## amorphous In43Ge33Ga24 oxide
ML-r²SCAN+rVV10 results
remark: a learned potential made the glass
Young's modulus of elasticity: 97 GPa

## SnO2 (101) covered by hexagonal CuAlO2 (10-10)
ML-r²SCAN+rVV10 with HSE06 band edges results
valence band offset E_v(film) − E_v(substrate): 2.0 eV

## monoclinic BaMnSbF(20-1) surface (space group C2/c, monoclinic), from the bulk band edges
ML-r²SCAN results
VBM depth below vacuum: 3.6 eV

## orthorhombic Ti5Ga4(100) surface (space group Pnma, orthorhombic)
ML-r²SCAN results
E_surf: 1.9 J/m^2

## orthorhombic MgSb2S4(010) surface (space group Pnma, orthorhombic)
ML-r²SCAN results
VBM depth below vacuum: 5.8 eV

## AlInAs2 (112) [zincblende (110)] covered by KAuO2 (011)
ML-r²SCAN+rVV10 with HSE06 band edges results
valence band offset E_v(film) − E_v(substrate): -1.7 eV

## triclinic NaCaGaF6 (space group P-1, triclinic), T = 300 K
ML-r²SCAN results
k_L (no isotope scattering): 1.8 W m-1 K-1

## FePt2SbO8 (space group P2), (110) surface, from the bulk band edges
ML-r²SCAN+U results
VBM depth below vacuum: 7.5 eV